Surrogate-model predictions

baddeleyite-type HfO2, Ba-for-Hf substitution neighboring vanadium in an interstitial position / ML-predicted HSE / binding energy for (Ba_Hf–vanadium_i)′′ formed from Ba_Hf′′ + vanadium_i^× (positive if bound) 0.44 eV
zinc-blende GaAs, interstitial Fe paired with a Na atom at an interstitial site / surrogate HSE06 / binding energy of the +2 complex -0.2 eV
monoclinic ZrO2 [P21/c], N_O-P_O complex / ML-HSE06 / complex binding energy, N_O(-1) + P_O(+3) → N_O–P_O(+2) 2.49 eV